Approximate values: calculated results with some random noise added.

[approximate DFT-HSE06] The binding energy Eb (isolated defects minus complex) for neutral pair from neutral constituents for the vacancy–As complex (V_B–As_B) in cubic BAs is about 3.37 eV.
Approximate DFT-HSE06 acceptor ionization energy (0/-) for the vacancy–Na complex (V_F–Na_Ca) in CaF2 (Fm-3m, #225): 8.3 eV.
Our approximate DFT-HSE06 estimate of the binding energy Eb (isolated defects minus complex) for (Ga_Al–Ti_Al)′ formed from Ga_Al× + Ti_Al′ for the Ti–Ga complex (Ti_Al–Ga_Al) in wurtzite AlN (P63mc, #186) is about -0.07 eV.
What does approximate PBE0 give for the (3-/4-) defect level above the top of the valence band of a Si vacancy in Si2N2O (Cmc21, #36) (remark: v_Si(-3) may not be converged; v_Si(-4) may not be converged; v_Si can rearrange into a lower defect)? about 5.2 eV.
[approximate DFT-HSE06] The (0/-) defect level below the bottom of the conduction band for Al on C's site next to Al on C's site in C (Fd-3m) is about 1.05 eV.
In the case of a-Ti0.50Si0.50/Si (contact sample 17, dopant: P_Si, plane 5, site 1, NN: 4 Si), the electron Schottky barrier shift ΔφBn from approximate HSE06+SOC is -0.95 eV.
We report the approximate DFT-r2SCAN energy with respect to the main interfacial site when replacing Ge in the first atomic layer of germanium for the Cu interstitial at the interface between Ge and the Si(111) substrate (1.95 x 10^14 cm^-2) (remark: another sort of site lies lower) as about -0.4 eV.
In the case of Co in Ta at 750 K, the free energy of solute segregation to grain boundaries from approximate DFT-r2SCAN is about -1.3 eV.
For a system consisting of the Sn–Hf complex (Sn_Si–Hf_Si) in α-quartz SiO2 (P3221, #154), the approximate DFT-r2SCAN binding energy Eb (isolated defects minus complex) for (Hf_Si–Sn_Si)× formed from Hf_Si× + Sn_Si× is about -0.31 eV.
Here the migration energy (Em) parallel to [1 0 1] for interstitial Sn diffusion in ZrO2 (P21/c, #14, monoclinic, charge state +4) is given by approximate DFT-r2SCAN as about 2.74 eV.
Our approximate DFT-HSE06 estimate of the binding energy Eb (isolated defects minus complex) for neutral pair from neutral constituents for the F–Nb complex (F_i–Nb_Zr) in baddeleyite (ZrO2) (remark: Nb_Zr–F_i can rearrange into a lower defect; the host may rearrange around F_i(0); F_i can rearrange into a lower defect) is 2.69 eV.
